Estimated by a model fitted to DFT

crystal  theory  remark  work of separation (WoS) [J/m2]
film of hexagonal Sr(10-11) on tetragonal GeO2(110)  surrogate r2SCAN+rVV10  this method failed a lab check: work of separation  2.22
film of orthorhombic Ti9Se2(010) on cubic Laves phase PrPt2(100)  surrogate r2SCAN+rVV10  -  2.78
Cmcm ZrSi2(010) on F-43m ZnSe(100)  surrogate r2SCAN+rVV10  this method failed a lab check: work of separation  1.77
film of CsCl-type PrHg(111) on orthorhombic Co2Si(001)  surrogate r2SCAN+rVV10  -  2.7
film of cubic ScS(100) on half-Heusler VFeSb(100)  surrogate r2SCAN+rVV10  this method failed a lab check: work of separation  1.74
film of orthorhombic PbZrO3(001) on cubic RbGeI3(100)  surrogate r2SCAN+rVV10  -  0.6
Pnnm FeSe2(010) on R-3c MgCO3(10-14)  surrogate r2SCAN+rVV10  -  0.47
film of tetragonal NbAs(101) on hexagonal Ti2GaC(0001)  surrogate r2SCAN+rVV10  -  3.8